Machine-learning estimates, not calculations

formula; functional; work per unit area to separate the interface into two free surfaces [J/m2]
RbLaSe₂(0001) on top of NaYS₂(0001); estimated r²SCAN+rVV10; 0.79
Ta₃AlC₂(0001) on top of Y₂C(101̄4); estimated r²SCAN+rVV10; 3.07